Estimated by a model fitted to DFT

When an orthorhombic Mo₂C(010)/cubic LuPd(110) stack is calculated with estimated r²SCAN+rVV10, the work of separation is 3.4 J/m^2. When Fm-3m NiSi2(111) on Pnma Ni2Si(001) is calculated with estimated r²SCAN+rVV10, the work of separation is 2.9 J/m^2.